Estimates for ideal, clean interfaces

Crystal & Theory & Remark & Work of separation [J/m^2] \\
\hline
GaN(111)A (F-43m) with a HfSe₂(0001) (P-3m1) overlayer & surrogate r2SCAN+rVV10 & - & 1.19 \\
ZnIn₂Te₄(001) (I-4) with a TiN(100) (Fm-3m) overlayer & surrogate r2SCAN+rVV10 & this method failed a lab check: work of separation & 1.01 \\
RuAl(110) (Pm-3m) with an In(001) (I4/mmm) overlayer & surrogate r2SCAN+rVV10 & - & 2.78 \\
YNiSb(100) (F-43m) with a TaRu(101) (P4/mmm) overlayer & surrogate r2SCAN+rVV10 & this method failed a lab check: work of separation & 2.89 \\
Al₂O₃(01-12) (R-3c) with a Nb₅Se₄(110) (I4/m) overlayer & surrogate r2SCAN+rVV10 & this method failed a lab check: work of separation & 0.85 \\
Sc(0001)–RuSi(110) interface & surrogate r2SCAN+rVV10 & this method has passed no lab check, and failed one on pairs that react & 3.64 \\
Au(001)–Ti-terminated Ti₅Si₃(0001) interface & surrogate r2SCAN+rVV10 & this method has passed no lab check, and failed one on pairs that react & 3.66 \\
PdGa(110) (P2₁3) with a V₂C(010) (Pbcn) overlayer & surrogate r2SCAN+rVV10 & - & 3.51 \\
TaIr₃(110) (Pm-3m) with a TaMoN(001) (P4/nmm) overlayer & surrogate r2SCAN+rVV10 & - & 2.97 \\
LuMg(110) (Pm-3m) with an Au(110) (Fm-3m) overlayer & surrogate r2SCAN+rVV10 & - & 3.64 \\
Y(0001)–Si-terminated Ti₃SiC₂(0001) interface & surrogate r2SCAN+rVV10 & this method has passed no lab check, and failed one on pairs that react & 3.82 \\
BaF₂(111) (Fm-3m) with a Nb₃Te(111) (Pm-3n) overlayer & surrogate r2SCAN+rVV10 & this method failed a lab check: work of separation & 1.38 \\
C2/m In2Si2O7(010) on R-3m RbDyO2(10-11) & surrogate r2SCAN+rVV10 & - & 1.37 \\
Hf₃Al₃C₅(0001) (P6₃/mmc) with an Ir(111) (Fm-3m) overlayer & surrogate r2SCAN+rVV10 & - & 4.55 \\
YOF(01-12) (R-3m) with a TiSi₂(010) (Cmcm) overlayer & surrogate r2SCAN+rVV10 & this method failed a lab check: work of separation & 1.15 \\
RbI(100) (Fm-3m) with an YTaO₄(001) (P2/c) overlayer & surrogate r2SCAN+rVV10 & - & 0.62 \\
Im-3m Mo(100) on Fd-3m LaMg2(100) & surrogate r2SCAN+rVV10 & - & 2.96 \\
PdCoO₂(0001) (R-3m) with a PtCoO₂(11-20) (R-3m) overlayer & surrogate r2SCAN+rVV10 & - & 3.28 \\
P6/mmm VB2(10-12) on P2/c ZnWO4(111) & surrogate r2SCAN+rVV10 & this method failed a lab check: work of separation & 1.97 \\
Cu₃TaS₄(110) (P-43m) with a P(010) (Cmce) overlayer & surrogate r2SCAN+rVV10 & - & 0.55 \\
CdF₂(111) (Fm-3m) with a TlErS₂(0001) (R-3m) overlayer & surrogate r2SCAN+rVV10 & - & 0.33 \\
ZrAl₃(001) (I4/mmm) with a Pt(110) (Fm-3m) overlayer & surrogate r2SCAN+rVV10 & - & 5.72 \\
Zr₃GeO₈(001) (I-42m) with a FeNi₃(100) (Pm-3m) overlayer & surrogate r2SCAN+rVV10 & this method failed a lab check: work of separation & 2.26 \\
P63/mmc Sr(10-11) on Im-3m V(100) & surrogate r2SCAN+rVV10 & - & 1.4 \\
TaRu(101) (P4/mmm) with a NiAl(111) (Pm-3m) overlayer & surrogate r2SCAN+rVV10 & - & 4.13 \\
CoGa₃(001) (P4₂/mnm) with a Dy(10-11) (P6₃/mmc) overlayer & surrogate r2SCAN+rVV10 & - & 3.05 \\
Cu₂HgGeS₄(103) (I-42m) with a Ni(110) (Fm-3m) overlayer & surrogate r2SCAN+rVV10 & this method failed a lab check: work of separation & 2.69 \\
V(110)–OsO₂(110) interface & surrogate r2SCAN+rVV10 & this method has passed no lab check, and failed one on pairs that react & 5.2 \\
BiVO₄(110) (C2/c) with a Zr(10-10) (P6₃/mmc) overlayer & surrogate r2SCAN+rVV10 & this method failed a lab check: work of separation & 3.39 \\
TiAlN₂(110) (P4/mmm) [rock salt (100)] with a V₈N(110) (P4₂/mnm) overlayer & surrogate r2SCAN+rVV10 & - & 3.88 \\
MoGe₂(001) (Pnma) with a Pd₂Si(10-10) (P-62m) overlayer & surrogate r2SCAN+rVV10 & - & 3.98 \\
Ti₃AlN(100) (Pm-3m) with a Tm(10-10) (P6₃/mmc) overlayer & surrogate r2SCAN+rVV10 & - & 2.6 \\